## Ac6S14Si2Zn in P3
ML-r²SCAN results
largest clamped film e31f: 0.7 C/m²

## Ca3NaS3Si in I-43m
ML-r²SCAN+rVV10 and r²SCAN results
largest clamped film e31f: 0.20 C/m²

## MgTe2Zn in Pmc21
ML-r²SCAN+rVV10 and r²SCAN results
largest clamped film e31f: 0.11 C/m²

## Cu6TaVS8 in P-4m2
ML-r²SCAN results
largest clamped film e31f: 0.13 C/m²